Compound & Symmetry & Case & Method & Remark & Result \\
\hline
rhombohedral Co5O15Sr6 & R32 & - & ML-HSE06 & - & predicted E_g 2.49 eV \\
orthorhombic SbSe3Y & Pnma & - & ML-r2SCAN+rVV10 & - & total (electronic + ionic) dielectric constant 29.3 \\
NbIr on GaN(0001) & - & - & ML-r2SCAN & - & interface energy E_int 1.05 J/m^2 \\
Pb(111) on ScPO4(100) (zircon structure) & - & - & ML-r2SCAN+rVV10 & this method failed a lab check & interfacial work of separation 0.36 J/m^2 \\
hexagonal C2Co2InSn9 & P-6 & - & ML-r2SCAN & - & compression modulus 75 GPa \\
BiGaO3/KxNa1−xTaO3 (x = 0.5) heterojunction on SrTiO3(001) & - & - & an ML model of a dielectric-dependent hybrid + SOC & this method failed a lab check & valence band lineup (BiGaO3 measured from K0.5Na0.5TaO3) 1.05 eV \\
monoclinic O6PbTi2 & C2/m & - & ML-r2SCAN & - & predicted E_g 1.32 eV \\
double perovskite F6InNaRb2 & - & for T = 300 K & ML-r2SCAN & - & phonon thermal conductivity of the isotopically pure crystal 1.33 W m⁻¹ K⁻¹ \\